According to ML-DFT (r2SCAN), orthorhombic Mo4ZnC2 in Cmcm has a plasma frequency of 3.50 eV.
At the ML-DFT (r2SCAN) level, orthorhombic La12YIn3 in Pbcm shows a plasma frequency of 2.11 eV.
According to ML-DFT (r2SCAN), cubic MgAlCoPt in F-43m has a plasma frequency of 4.43 eV.
At the ML-DFT (r2SCAN) level, cubic Ca3MgCo in Pm-3m shows a plasma frequency of 3.26 eV.
At the ML-DFT (r2SCAN) level, orthorhombic Rh2BeSi in Cmcm shows a plasma frequency of 4.95 eV.
According to ML-DFT (r2SCAN), orthorhombic TiPdB in Cmcm has a plasma frequency of 4.46 eV.
According to ML-DFT (r2SCAN), orthorhombic CeSiNi in Cmcm has a plasma frequency of 2.24 eV.
According to ML-DFT (r2SCAN), orthorhombic SrCa2Rh in Cmcm has a plasma frequency of 2.82 eV.